Machine-learning estimates, not calculations

formula & space group & system & theory & remark & result \\
\hline
diamond cubic Si & Fd-3m & complex of an Ag_Si substitution and a Na atom at an interstitial site & ML-HSE06 & shallow levels aren't counted & 0/-1 charge-state transition energy above the VBM 0.77 eV \\
alpha-Al2O3 & R-3c & 1NN complex of the Sr-on-Al substitution with the Na interstitial & ML-predicted HSE06 & - & binding energy in the neutral charge state 7.53 eV \\
m-HfO2 & - & Ta on Hf's site next to interstitial Cu & estimated HSE06 & - & neutral-state association energy 0.66 eV \\
4H-SiC & - & substitutional Ga on the Si site as a nearest neighbour of In on the Si sublattice & ML-estimated HSE06 & shallow levels aren't counted & transition level above valence band (-1/-2) 1 eV \\